These calculated values have been blurred a little, so none is exact.

For tungsten at the hafnium position paired with hydrogen at an interstitial site in monoclinic hafnium oxide (P2$_{1}$/c), approximate DFT-HSE06 gives the E$_{c}$ − ε(+/0) as about 2.0 eV.
The value we adopt for the approximate DFT-r2SCAN highest TS energy among impurity hops of Zn migration by the vacancy mechanism in In2O3 (Ia-3, bixbyite, on In's site, paired with a vacancy of In, charge -4) (remark: The guest and the vacancy have formal charges of one sign, so they may repel, and be kept together only by the definition) is 1.30 eV.
Next is a bilayer with ZrSe$_{2}$ on top of HfNBr (remark: this method failed a lab check: barrier for holes), where approximate r2SCAN+rVV10 with HSE06 band edges puts the VBO (HfNBr relative to ZrSe$_{2}$) at about -0.9 eV.
For a Σ13(510) grain boundary in molybdenum with carbon replacing the host atom at the compressed site, the GB segregation energy E$_{seg}$ per defect at the approximate r2SCAN (Ansatz, on a learned potential's structure, coarse mesh) level of theory is about -1.3 eV.
For the complex binding energy (neutral defects, positive = bound) of lanthanum at the hafnium position paired with lutetium at the hafnium position in monoclinic hafnium oxide (P2$_{1}$/c) (remark: the host may rearrange around La_Hf–Lu_Hf(0)), approximate DFT-HSE06 yields 0.6 eV.
The approximate r2SCAN+rVV10 data give the interface separation energy for the Al(111)/Mo-terminated Mo$_{3}$Si(110) interface (remark: this method failed its lab check) as about 4.73 J/m².
